single-layer ZrSe2/Ca2N interface
functional: ML-r2SCAN+rVV10 with HSE06 band edges
remark: this method failed a lab check
electron barrier: 0.14 eV